{"formula": "Ba3InCrO6", "sg": "R-3c, No. 167", "xc": "ML-r2SCAN+U", "basal-plane hole effective mass [mₑ]": 19.1}
{"formula": "HSb3F10", "sg": "P63, No. 173", "xc": "ML-r²SCAN", "basal-plane hole effective mass [mₑ]": 8.3}